# Properties predicted by machine learning for materials that may not exist (not calculations)

ML-r²SCAN+rVV10 run on Bi10C3S2 [P4/mmm] finished: bulk modulus = 47.1 GPa
an ML model of a dielectric-dependent hybrid with spin–orbit coupling run on β-Al0.75In0.5Ga0.75O3/β-In0.25Ga1.75O3 heterostructure, coherently strained to (−201)-oriented β-Al1.25Ga0.75O3 (remark: this method failed a lab check) finished: electron barrier from the first layer into the second = -0.18 eV
ML-DFT-r2SCAN run on Ba2Gd12O45RaTi12 [P-3c1] (remark: without LO-TO splitting) finished: highest zone-center phonon = 787 cm⁻¹
ML-DFT-r2SCAN run on GaMn3Ni6Pd6 [Pm] finished: formation energy = -0.26 eV per atom
ML-r²SCAN+rVV10 with HSE06 band edges run on W(110)/Sr-terminated SrHfO3(010) interface finished: electron barrier = 1.61 eV
ML-DFT-r2SCAN run on Na4ZnCd5Si4S16 [P-43m] finished: hole mass = 2.67 m_e
ML-r²SCAN and r²SCAN+rVV10 run on B15Cu16PS32 [P-4] finished: static dielectric constant = 9.0
ML-DFT-r2SCAN run on interface between MgEr and ZnO(0001) finished: interface energy = -7.10 J/m²
ML-DFT-r2SCAN run on Al18Ca11Ni71 glass (remark: a learned potential made the glass) finished: density = 6.43 g/cm³
ML-r²SCAN+rVV10 run on Br4I2TeTl2 [C2/m] finished: electron effective mass = 0.52 electron masses
ML-DFT-HSE06 run on Cu7In24P16STe16 [P21/c] finished: estimated band gap = 0.00 eV
ML-DFT-r2SCAN run on Pd6GeSb [Pmma], (001) surface finished: surface energy = 1.21 J/m²
ML-HSE06 with spin–orbit coupling run on GaAs/AlSb heterostructure, coherently strained to (001)-oriented InP (remark: this method failed a lab check) finished: hole barrier from the first layer into the second = -0.25 eV
ML-DFT-r2SCAN run on N15Nd16Pr24Si25 [Cmme] finished: bulk modulus = 91 GPa
ML-DFT-r2SCAN run on BeCdSb4Si2 [I-4] finished: shear modulus = 33.8 GPa
ML-DFT-r2SCAN run on crystalline Sc3Hf on amorphous HfO2 (remark: a learned potential made the glass) finished: unrelaxed work of separation = 4.42 J/m²
ML-DFT-HSE06 run on CsBi [P21/c], Sm on Bi's site (remark: further charges may be stable; 4f levels left out) finished: transition level above valence band (+1/0) = 0.45 eV
ML-DFT-r2SCAN run on RbAu2In2 [I4/mmm] finished: estimated band gap = 0.00 eV
ML-DFT-r2SCAN run on AgAl2O4(010) [P2/m], from the bulk band edges finished: ionization energy = 5.93 eV
ML-r²SCAN with HSE06 band edges run on K2LiVO4 [P21], Mn on Li's site, in the growth that favours it most (remark: further charges may be stable) finished: formation energy with Fermi level in mid gap = -0.03 eV
ML-r²SCAN with HSE06 band edges run on NbIr3 on ZnS(001) (remark: this method failed a lab check) finished: electron barrier = 1.18 eV
ML-r²SCAN+rVV10 with HSE06 band edges run on orthorhombic PdSi(101)/SnSe(010) (Cmcm) interface (remark: this method failed a lab check) finished: electron barrier = 0.16 eV
ML-HSE06 with spin–orbit coupling run on Cd0.0625Mg0.9375S/Si on Ge(110) (remark: this method failed a lab check) finished: electron barrier from the first layer into the second = -0.56 eV
ML-HSE06 with spin–orbit coupling run on In0.3125Al0.6875P/GaAs0.875P0.125 heterostructure, coherently strained to (001)-oriented ZnTe (remark: this method failed a lab check) finished: hole barrier from the first layer into the second = -0.66 eV
ML-r²SCAN+rVV10 with HSE06 band edges run on α-Bi2Ti4O11(100)/cubic BaSnO3(100) heterojunction, fit 2 finished: valence offset (film less substrate) = 0.18 eV
ML-DFT-r2SCAN run on As2CaHfSnTaTe2 [I-4m2] finished: bulk modulus = 75 GPa
ML-DFT-HSE06 run on BeCl2 [Ibam], Be vacancy (remark: further charges may be stable) finished: transition level above valence band (0/-1) = 2.74 eV
ML-r²SCAN, quasi-harmonic to first order run on FeIr11Mn2Nd [Amm2] finished: mean linear thermal expansion at 300 K by r2SCAN = 7.7 10⁻⁶/K
ML-DFT-r2SCAN run on SSc3Se(100) [P21/m] finished: surface energy = 0.91 J/m²
ML-DFT-HSE06 run on SrCaOTe [P4/nmm], O vacancy (remark: further charges may be stable) finished: transition level above valence band (0/-1) = 3.10 eV
ML-DFT-r2SCAN run on PdPtSb2(2-1-14) [P312] finished: work function = 4.69 eV
ML-HSE06 with spin–orbit coupling run on In0.75Ga0.25P/Si heterostructure, coherently strained to (001)-oriented InP (remark: this method failed a lab check) finished: electron barrier from the first layer into the second = -0.50 eV